Properties predicted by machine learning for materials that may not exist

1. TiNaCsS3 (Cmcm): ML-HSE06 hybrid DFT predicted band gap 2.3 eV
2. YRh(BO3)2 (P-3), neutral B vacancy, B-rich: ML-r2SCAN meta-GGA formation energy 8.6 eV
3. SnCdNP (R3m): ML-r2SCAN+rVV10 (remark: without LO-TO splitting) highest zone-center phonon 554 cm⁻¹
4. Rb2Y3Pu3Se4S4 (P63/mmc): ML-r2SCAN meta-GGA predicted band gap 0.0 eV
5. ordered Sr0.6Ca0.4FeI4 (I4_1cd): ML-r2SCAN+U+rVV10 electron effective mass 13 electron masses
6. TlMg2Rb3F8 (R-3): ML-r2SCAN+rVV10 electron effective mass 1.5 electron masses
7. amorphous W57Zn43 oxide: ML-r2SCAN with HSE06's shift (remark: a learned potential made the glass; this method failed a lab check) predicted Tauc gap 4.2 eV
8. monolayer arsenene on Pt(100): ML-r2SCAN+rVV10 unrelaxed work of separation 2.3 J/m²
9. bilayer Ta2AgTe4: ML-r2SCAN+rVV10 (remark: this method failed a lab check) work of separation 0.42 J/m²
10. amorphous Si62Al25Ba9Co4 oxynitride with 30% N: ML-r2SCAN with HSE06's shift (remark: a learned potential made the glass; this method failed a lab check) predicted Tauc gap 4.7 eV
11. CsKPdC4O4 (C2/c): ML-r2SCAN meta-GGA static dielectric constant 5.4
12. USnS3 (Pnma), U vacancy, in the growth that favours it most: ML-r2SCAN+rVV10 with HSE06 band edges (remark: further charges may be stable) formation energy with Fermi level in mid gap 1.7 eV
13. monolayer MoSe2 on ZrC(100): ML-r2SCAN+rVV10 unrelaxed work of separation 0.6 J/m²
14. U2KAsP2O12 (P-1), temperature: 300 K: ML-r2SCAN+U isotopically pure lattice thermal conductivity 1.1 W/(m K)
15. AlAsO4(0001) (P3_121)/MoSe2(0001) (P6_3/mmc) junction: ML-r2SCAN+rVV10 with HSE06 band edges valence offset (film less substrate) -3.4 eV
16. interface of β-(AlxGa1−x)2O3 (x = 0.25) with β-(AlxGa1−x)2O3 (x = 0.625) on β-Al1.5In0.25Ga0.25O3(010): an ML model of a dielectric-dependent hybrid+SOC (remark: this method failed a lab check) electron barrier from the first layer into the second 0.8 eV
17. NiBeO2(01-12) slab (R-3m): ML-r2SCAN+U ionization energy 5.7 eV
18. Sc4WIr3 (Im-3m), (110) surface: ML-r2SCAN meta-GGA surface energy 1.9 J/m²
19. amorphous Si75Mg23La2 oxide: ML-r2SCAN meta-GGA (remark: a learned potential made the glass) static dielectric constant 5.5
20. Al2Mg6Sr (Amm2): ML-r2SCAN meta-GGA formation energy 0.0 eV per atom
21. a-Zr24.8Ba12.8O62.4: ML-r2SCAN+rVV10 (remark: a learned potential made the glass) density 5.3 g/cm³
22. CuAu(101) bonded to layered boron nitride-type BN(0001): ML-r2SCAN+rVV10 with HSE06 band edges electron barrier 3.5 eV
23. Hf5Si3(10-10) slab (P6_3/mcm): ML-DFT (PBEsol) work function 4.4 eV
24. Pt7Cu/α-Ga2O3(0001) interface: ML-r2SCAN meta-GGA interface energy 1.7 J/m²